formula  symmetry  theory  remark  result
Hf5N4  I4/m  ML-DFT (r2SCAN)  -  heat of formation -1.69 eV atom⁻¹
ZrS3 monolayer supported on ZrTe2  -  ML-r2SCAN+rVV10  -  unrelaxed work of adhesion 0.27 J m⁻²
Ca2CrAgGe2F16  R3  ML-r2SCAN and HSE06  -  εs 5.31
amorphous SiO2/HfO2 with a mixed-oxide dipole layer (50% Ra, 50% Ho, 10.9×10¹⁴ cations/cm²)  -  ML-DFT (r2SCAN)  a learned potential made the glass; this method failed a lab check; the HfO2 is largely crystalline  ΔVth -0.734 V